Surrogate-model predictions

At the ML-r2SCAN+rVV10 level, the GdSb (100)/PtGe2 (101) interface shows a work of separation W_sep of 1.75 J/m². According to ML-r2SCAN+rVV10, the WB (001)/Li2Te (110) interface (remark: this method failed a lab check: work of separation) has a work of separation W_sep of 0.95 J/m². At the ML-r2SCAN+rVV10 level, the ThNi2 (10-11)/ThO2 (111) interface (remark: this method failed a lab check: work of separation) shows a work of separation W_sep of 1.31 J/m². At the ML-r2SCAN+rVV10 level, the Bi2Ru2O7 (111)/ScS (100) interface shows a work of separation W_sep of 3.17 J/m². According to ML-r2SCAN+rVV10, the Pt3Si (11-1)/Ti3AlC2 (0001) interface has a work of separation W_sep of 5.1 J/m². According to ML-r2SCAN+rVV10, the WTe2 (001)/body-centered cubic W (100) interface has a work of separation W_sep of 1.97 J/m². According to ML-r2SCAN+rVV10, the ThRh3 (110)/Bi (0001) interface has a work of separation W_sep of 2.68 J/m². According to ML-r2SCAN+rVV10, the Cr3C2 (001)/TaB (111) interface has a work of separation W_sep of 4.95 J/m². At the ML-r2SCAN+rVV10 level, the MoP2 (010)/BeSe (110) interface (remark: this method failed a lab check: work of separation) shows a work of separation W_sep of 0.34 J/m². At the ML-r2SCAN+rVV10 level, the KI (110)/KH (100) interface shows a work of separation W_sep of 0.2 J/m². According to ML-r2SCAN+rVV10, the PtAl (110)/AlAsO4 (01-12) interface (remark: this method failed a lab check: work of separation) has a work of separation W_sep of 1.93 J/m². According to ML-r2SCAN+rVV10, the NbSi2 (0001)/ThNi2 (0001) interface has a work of separation W_sep of 4.59 J/m². At the ML-r2SCAN+rVV10 level, the Ta (100)/YB2 (10-11) interface shows a work of separation W_sep of 3.51 J/m². According to ML-r2SCAN+rVV10, the NbIr (101)/ThGe (100) interface has a work of separation W_sep of 2.99 J/m². At the ML-r2SCAN+rVV10 level, the TaNi2 (112)/Fe (100) interface shows a work of separation W_sep of 4.43 J/m². According to ML-r2SCAN+rVV10, the Gd2BiO2 (001)/ThN (100) interface has a work of separation W_sep of 1.88 J/m². According to ML-r2SCAN+rVV10, Pm-3m TiRe(110) on P63mc BeO(10-10) (remark: this method failed a lab check: work of separation) has a work of separation W_sep of 1.75 J/m². At the ML-r2SCAN+rVV10 level, the TbHg (111)/TiB (001) interface shows a work of separation W_sep of 3.14 J/m². According to ML-r2SCAN+rVV10, the TmAu (110)/SrCl2 (111) interface (remark: this method failed a lab check: work of separation) has a work of separation W_sep of 0.57 J/m². According to ML-r2SCAN+rVV10, the TaP (001)/In (101) interface has a work of separation W_sep of 3.21 J/m². According to ML-r2SCAN+rVV10, Pnma Ni2Si(101) on Pnma IrGe(101) has a work of separation W_sep of 4.05 J/m². At the ML-r2SCAN+rVV10 level, the Ag3Sn (001)/Nb3B2 (100) interface shows a work of separation W_sep of 2.75 J/m². At the ML-r2SCAN+rVV10 level, P63/mmc TaS2(0001) on Cmcm Sr3Sn2O7(100) (remark: this method failed a lab check: work of separation) shows a work of separation W_sep of 0.57 J/m². At the ML-r2SCAN+rVV10 level, Fm-3m NbN(100) on Fm-3m Co(100) shows a work of separation W_sep of 2.54 J/m². According to ML-r2SCAN+rVV10, the ScS (100)/FeRh (100) interface has a work of separation W_sep of 1.96 J/m². At the ML-r2SCAN+rVV10 level, the Sb (0001)/Nb3Te (111) interface shows a work of separation W_sep of 2.24 J/m². According to ML-r2SCAN+rVV10, the BiGaO3 (001)/KF (100) interface has a work of separation W_sep of 0.5 J/m². According to ML-r2SCAN+rVV10, the Bi2Ru2O7 (100)/BaSiF6 (10-10) interface (remark: this method failed a lab check: work of separation) has a work of separation W_sep of 0.57 J/m². According to ML-r2SCAN+rVV10, P-6m2 NbN(10-11) on Fd-3m C(111) (remark: this method failed a lab check: work of separation) has a work of separation W_sep of 5.33 J/m². According to ML-r2SCAN+rVV10, the Tl (10-10)/TaSb2 (001) interface has a work of separation W_sep of 1.51 J/m². At the ML-r2SCAN+rVV10 level, Fd-3m HfMo2(100) on R-3c LaAlO3(01-12) (remark: this method failed a lab check: work of separation) shows a work of separation W_sep of 2.81 J/m². At the ML-r2SCAN+rVV10 level, Fddd Ag2SeO4(001) on Pnma LaYO3(110) shows a work of separation W_sep of 1.34 J/m².